Estimates, from a fitted model

For each compound: ML-estimated refraction index; ML-estimated polycrystalline bulk modulus [GPa]; ML-estimated shear modulus G [GPa]
PrFe3(BO3)4, 2.0, 170, 57
Pr3Si2O8I (C2/c), 2.0, 104, 48
Co2O12Rb2Se3, 1.7, 35.5, 21
LiLaF4, 1.5, 77, 33
AgZnAs, 3.7, 75, 29
H4I7N2F2, 2.3, 10.5, 5.1
SrCuMo2O8, 2.0, 63, 28
Cd3In2F12 (P4/mbm), 1.5, 80, 29
H8TeCl6O2 (Fm-3m), 1.7, 11.9, 5.4